# Properties predicted by machine learning for materials that may not exist

With ML-HSE06 on a learned potential's paths, we obtain for O vacancy migration in zinc calcium titanium oxide ZnCa3Ti4O12 (I4mm, #107) (ion charge: -2, path: the easiest) a migration energy barrier of 0.56 eV.

With ML-r²SCAN, we obtain for SiO2 covered by BiMo (remark: a learned potential made the glass; this method failed a lab check) a metal gate effective work function of 4.04 eV.

Calculations on tetragonal NbAs(001)/CdSnO3(11-20) [R3c] with ML-r2SCAN+rVV10 (remark: this method failed a lab check) yield a W_sep of 4.01 J/m^2.

Calculations on the lithium tin oxide Li4SnO4 (Cmcm, #63) with ML-HSE06 yield a predicted bandgap of 4.55 eV.

Calculations on O7SrTe2Zn2 (C2, #5) with ML-r²SCAN yield an effective mass of electrons of 1.78 m_e.

Calculations on C16H15N3 (P-1, #2) with ML-r2SCAN+rVV10 yield a predicted bandgap of 2.62 eV.

With ML-r2SCAN+rVV10, we obtain for PtZrS4 (C2/m) (remark: without LO-TO splitting) an ω_max(Γ) of 359 cm^-1.

Calculations on the zirconium tungsten oxide Zr2WO6 (C2/m, #12) with ML-r2SCAN+U and HSE06 yield a total (electronic + ionic) dielectric constant of 28.7.

With ML-PBEsol, we obtain for intermetallic NbRuSn (F-43m, #216) a bulk resistivity at room temperature of 98 micro-ohm cm.

Calculations on Ba2YSc3Zn4Pt2 (P42/nnm) with ML-r2SCAN+D4 yield a K0 of 52 GPa.

With ML-r2SCAN with HSE06's shift, we obtain for amorphous Sb13Te42S45 (remark: a learned potential made the glass; this method failed a lab check) a predicted Tauc gap energy ET of 0.78 eV.

With ML-r2SCAN+U, we obtain for the barium cobalt fluoride BaCoF4 (Cmc21, #36) a predicted bandgap of 4.03 eV.

With ML-r2SCAN with HSE06 band edges, we obtain for Ba_Li in BaFLiS (Cmme, #67) (growth conditions most conducive to defect formation) (remark: further charges may be stable) a midgap formation energy of 1.87 eV.

Calculations on intermetallic Pd3AgBi (P21/m, #11) with ML-r²SCAN yield an E_form of -0.17 eV/atom.

With ML-r2SCAN with HSE06 band edges, we obtain for V_Te in O12Te4TiZr (P1, #1) (remark: further charges may be stable) an acceptor ionization energy (-/0) of 1.39 eV.

Calculations on KNbO3/BaSnO3 on BiScO3(001) with an ML model of a dielectric-dependent hybrid with spin–orbit coupling (remark: this method failed a lab check) yield a conduction-band offset (BaSnO3 minus KNbO3) of 0.05 eV.

With ML-r2SCAN+rVV10, we obtain for the thallium aluminum selenide TlAlSe2 (I-42d, #122) an E_form of -0.82 eV/atom.

Calculations on P42/mnm ZnF2(100) on P41212 SiO2(100) with ML-r2SCAN+rVV10 with HSE06 band edges yield a valence-band offset (ZnF2 minus SiO2) of -0.69 eV.

Calculations on Ta(110) on SrO(001) (rock salt structure) with ML-r2SCAN+rVV10 with HSE06 band edges yield an n-type Schottky barrier of 0.60 eV.

With ML-r2SCAN+rVV10, we obtain for a dilute Ga impurity in C (P63/mmc, #194) an E_sol relative to the pure solute element of 6.91 eV.

Calculations on TiAl3 on O-terminated diamond(111) with ML-r2SCAN with HSE06 band edges (remark: this method failed a lab check) yield an n-type Schottky barrier of 2.97 eV.

With ML-r2SCANh, we obtain for AlCoPTe (Cmc21, #36) (remark: without LO-TO splitting) an ω_max(Γ) of 456 cm^-1.

With an ML model of a dielectric-dependent hybrid with spin–orbit coupling, we obtain for the CaZrO3/SrZr0.25Sn0.75O3 heterojunction, coherently strained to (001)-oriented LaScO3 (remark: this method failed a lab check) a valence-band offset (CaZrO3 minus SrZr0.25Sn0.75O3) of 0.18 eV.

With ML-HSE06, we obtain for amorphous 88.8SiO2·7Al2O3·4.3TiO2 (remark: a learned potential made the glass) a predicted energy gap including band tails of 5.05 eV.